Machine-learning estimates, not calculations

formula	method	remark	result
TiAl(001) [P4/mmm]/Sb<sub>2</sub>Te(0001) [P-3m1] stack	ML-predicted r2SCAN+rVV10	-	interface separation energy 2.67 J/m2
TaRu(110) [P4/mmm]/Cs<sub>2</sub>P<sub>3</sub>(111) [Fmmm] stack	ML-predicted r2SCAN+rVV10	this method failed a lab check: work of separation	interface separation energy 1.89 J/m2
K(111) [Im-3m]/PbS(111) [Fm-3m] stack	ML-predicted r2SCAN+rVV10	this method failed a lab check: work of separation	interface separation energy 0.95 J/m2
WC(10-11) [P-6m2]/SnO<sub>2</sub>(100) [P4<sub>2</sub>/mnm] stack	ML-predicted r2SCAN+rVV10	this method failed a lab check: work of separation	interface separation energy 3.36 J/m2
La(001)–V-terminated V<sub>3</sub>Si(001) (A15 type) interface	ML-predicted r2SCAN+rVV10	this method has passed no lab check, and failed one on pairs that react	work of interfacial separation per unit area 2.72 J/m2
InAs(100) [F-43m]/KBiS<sub>2</sub>(10-14) [R-3m] stack	ML-predicted r2SCAN+rVV10	-	interface separation energy 0.68 J/m2
Ta<sub>5</sub>B<sub>6</sub>(010) [Cmmm]/Nb<sub>2</sub>Se(001) [C2/m] stack	ML-predicted r2SCAN+rVV10	-	interface separation energy 2.26 J/m2
TbZn(100) [Pm-3m]/CrB(021) [Cmcm] stack	ML-predicted r2SCAN+rVV10	-	interface separation energy 4.44 J/m2
Pm-3m RuAl(100) on Pm-3n V3Sb(110)	ML-predicted r2SCAN+rVV10	-	interface separation energy 6.91 J/m2
WTe<sub>2</sub>(001) [Pmn2<sub>1</sub>]/Si<sub>2</sub>N<sub>2</sub>O(100) [Cmc2<sub>1</sub>] stack	ML-predicted r2SCAN+rVV10	this method failed a lab check: work of separation	interface separation energy 0.35 J/m2
Pm-3m Ti3AlC(100) on I-42d MgSiAs2(001)	ML-predicted r2SCAN+rVV10	this method failed a lab check: work of separation	interface separation energy 2.41 J/m2
Ni<sub>2</sub>B(110) [I4/mcm]/Nb(110) [Im-3m] stack	ML-predicted r2SCAN+rVV10	-	interface separation energy 4.58 J/m2
LuS(100) [Fm-3m]/TiTc(110) [Pm-3m] stack	ML-predicted r2SCAN+rVV10	-	interface separation energy 2.31 J/m2
Li<sub>3</sub>PO<sub>4</sub>(100) [Pnma]/Ba<sub>2</sub>PCl(10-14) [R-3m] stack	ML-predicted r2SCAN+rVV10	-	interface separation energy 0.77 J/m2
CuAu(001) [P4/mmm]/NbO(100) [Pm-3m] stack	ML-predicted r2SCAN+rVV10	-	interface separation energy 3.82 J/m2
GaP(111)B [F-43m]/C(111) [Fd-3m] stack	ML-predicted r2SCAN+rVV10	-	interface separation energy 3.7 J/m2